We note that WS1.94Se0.06 has an ML-estimated fundamental band gap of 1.9 eV.
We note that Na0.5K1.5BaP2S6 has an ML-estimated fundamental band gap of 5.5 eV.
We note that K1.8Cs0.2Gd2As2Se9 has an ML-estimated fundamental band gap of 0.9 eV.
We note that Ga1.6Cu0.41S2.59 has an ML-estimated fundamental band gap of 2.5 eV.
We note that Tl0.6Ga1.4O3 has an ML-estimated fundamental band gap of 3.1 eV.
We note that RbLi2Sn3BiCl12 has an ML-estimated fundamental band gap of 3.8 eV.
We note that NaRb2VCl6 has an ML-estimated fundamental band gap of 2.1 eV.
We note that CaErAgSe3 has an ML-estimated fundamental band gap of 1.4 eV.